In addition, the ML-estimated C12 of KZnN$_{3}$ is 26.6 GPa.

Bear in mind that Mo$_{3}$As$_{6.53}$Se$_{0.47}$ has an ML-estimated elastic stiffness c_12 of 75 gigapascals.

Parameter used for YPtSn — ML-estimated elastic constant C12: 70 GPa